Task: estimate the ML-r²SCAN result for CaF2Pt3 (I-4m2, No. 119).
Answer: ρλ along the most favorable axis 19.1 ×10⁻¹⁶ Ω m²

Task: estimate the ML-r²SCAN result for Sr2Ni6Ge2IrW (I4/mmm).
Answer: ρλ along the most favorable axis 13.4 ×10⁻¹⁶ Ω m²

Q: What does ML-r²SCAN give for HfNa2Ga2Ge2 (Immm)?
A: The ρλ along the most favorable axis is 16.6 ×10⁻¹⁶ Ω m².

Q: What does ML-r²SCAN give for Sn4C (I41/a)?
A: The ρλ along the most favorable axis is 108 ×10⁻¹⁶ Ω m².

Q: What does ML-r²SCAN give for BaPt6Zn4 (P-6m2)?
A: The ρλ along the most favorable axis is 14.3 ×10⁻¹⁶ Ω m².

Task: estimate the ML-r²SCAN result for LaV4Ge2 (P-421m).
Answer: ρλ along the most favorable axis 26.3 ×10⁻¹⁶ Ω m²

Q: What does ML-r²SCAN give for ordered Sr2La2Al1.5Ga1.5Rh2 (C2/m, No. 12)?
A: The ρλ along the most favorable axis is 20.5 ×10⁻¹⁶ Ω m².

Task: estimate the ML-r²SCAN result for BaAl5FeCo6 (Pmma).
Answer: ρλ along the most favorable axis 16.8 ×10⁻¹⁶ Ω m²

Task: estimate the ML-r²SCAN result for Mg2Ni2Al3 (C2/m, No. 12).
Answer: ρλ along the most favorable axis 10.9 ×10⁻¹⁶ Ω m²

Task: estimate the ML-r²SCAN result for La2ScRh4As3 (P-4m2, No. 115).
Answer: ρλ along the most favorable axis 25.0 ×10⁻¹⁶ Ω m²

Q: What does ML-r²SCAN give for Zn40Co3Pt10Rh2 (Immm, No. 71)?
A: The ρλ along the most favorable axis is 15.1 ×10⁻¹⁶ Ω m².

Q: What does ML-r²SCAN give for V7Zr (I4/mmm)?
A: The ρλ along the most favorable axis is 6.82 ×10⁻¹⁶ Ω m².

Q: What does ML-r²SCAN give for NiPt9Zn2 (P4/mmm, No. 123)?
A: The ρλ along the most favorable axis is 8.7 ×10⁻¹⁶ Ω m².

Task: estimate the ML-r²SCAN result for Ti4NRh5 (P4/mmm, No. 123).
Answer: ρλ along the most favorable axis 7.6 ×10⁻¹⁶ Ω m²

Task: estimate the ML-r²SCAN result for LiMg2NbAl2Pt2 (P4/mmm, No. 123).
Answer: ρλ along the most favorable axis 20.6 ×10⁻¹⁶ Ω m²

Q: What does ML-r2SCAN+rVV10 give for ordered ScTe0.75S0.25 (Pmm2, No. 25)?
A: The ρλ along the most favorable axis is 22.8 ×10⁻¹⁶ Ω m².

Q: What does ML-r²SCAN give for Y2ScNi2 (P4/mbm)?
A: The ρλ along the most favorable axis is 15.9 ×10⁻¹⁶ Ω m².

Task: estimate the ML-r²SCAN result for Ti2CrNiRh2Ga2 (P-4m2, No. 115).
Answer: ρλ along the most favorable axis 19.2 ×10⁻¹⁶ Ω m²

Q: What does ML-r²SCAN give for LaIr2Ga3 (Cmcm, No. 63)?
A: The ρλ along the most favorable axis is 15.2 ×10⁻¹⁶ Ω m².

Q: What does ML-r²SCAN give for NaCr7Te6 (P3)?
A: The ρλ along the most favorable axis is 70 ×10⁻¹⁶ Ω m².

Task: estimate the ML-r²SCAN result for Rh5InMg (C2/c, No. 15).
Answer: ρλ along the most favorable axis 11.8 ×10⁻¹⁶ Ω m²

Q: What does ML-r²SCAN give for BaAg3 (P63/mmc)?
A: The ρλ along the most favorable axis is 16.3 ×10⁻¹⁶ Ω m².

Q: What does ML-r²SCAN give for Ca4MoNa (P4/mmm)?
A: The ρλ along the most favorable axis is 22.6 ×10⁻¹⁶ Ω m².

Q: What does ML-r²SCAN give for La8C5 (C2/m, No. 12)?
A: The ρλ along the most favorable axis is 34.6 ×10⁻¹⁶ Ω m².